Estimates for ideal, clean interfaces

zirconium(101̄0) [P6₃/mmc] deposited on divanadium carbide (010) [Pbcn] / ML-predicted r2SCAN+rVV10 / separation work 4.7 J m⁻²
FeNi₃(111) [Pm3̄m] deposited on Ru₄Si₃(010) [Pnma] / ML-predicted r2SCAN+rVV10 / separation work 4.4 J m⁻²
manganese antimonide (101̄0) [P6₃/mmc] deposited on Co₂FeAl(110) [Fm3̄m] / ML-predicted r2SCAN+rVV10 / separation work 2.9 J m⁻²
I4/mmm In(101) on Fm-3m NaCl(110) / ML-predicted r2SCAN+rVV10 (remark: this method failed a lab check: work of separation) / separation work 0.3 J m⁻²
cobalt(0001) [P6₃/mmc] deposited on nickel disilicide (111) [Fm3̄m] / ML-predicted r2SCAN+rVV10 / separation work 3.4 J m⁻²
PtCoO₂(011̄2) [R3̄m] deposited on indium nitride (112̄0) [P6₃mc] / ML-predicted r2SCAN+rVV10 (remark: this method failed a lab check: work of separation) / separation work 1.9 J m⁻²
AgMg(110) on top of calcium fluoride (111) (fluorite type) / ML-predicted r2SCAN+rVV10 (remark: this method failed a lab check: a work of adhesion's change between two substrates) / ideal work of separation (W_sep) 0.6 J m⁻²
molybdenum diboride (011̄2) [R3̄m] deposited on titanium(101̄1) [P6₃/mmc] / ML-predicted r2SCAN+rVV10 / separation work 5.6 J m⁻²